Predictions of a model fitted to DFT for materials that may not exist (not simulated directly).

glassy Si–C–N–H (62 at.% Si, 7 at.% C, 7 at.% N and 24 at.% H, 2.010 g/cm3); ML-r2SCAN+rVV10 (remark: a learned potential made the glass); energy of formation ΔE_f: 0.07 eV per atom
glassy C0.8Zr0.2 (2.826 g/cm3); ML-r2SCAN+rVV10 (remark: a learned potential made the glass); energy of formation ΔE_f: 0.27 eV per atom
amorphous Ge10Te67Se23; ML-r2SCAN+rVV10 (remark: a learned potential made the glass); energy of formation ΔE_f: 0.05 eV per atom
glassy AlSiOxNy (Al:Si = 87:13, O:N = 77:23); ML-r2SCAN+rVV10 (remark: a learned potential made the glass); energy of formation ΔE_f: -2.71 eV per atom
amorphous Hf40Zn36Ga24 oxide; ML-r2SCAN+rVV10 (remark: a learned potential made the glass); energy of formation ΔE_f: -2.67 eV per atom
glassy Ge54S46; ML-r2SCAN+rVV10 (remark: a learned potential made the glass); energy of formation ΔE_f: -0.12 eV per atom
amorphous Hf55Ta31Nb9B5 oxide; ML-r2SCAN+rVV10 (remark: a learned potential made the glass); energy of formation ΔE_f: -3.35 eV per atom
melt-quenched amorphous Ni74Si3Ti23; ML-r2SCAN (remark: a learned potential made the glass); energy of formation ΔE_f: -0.28 eV per atom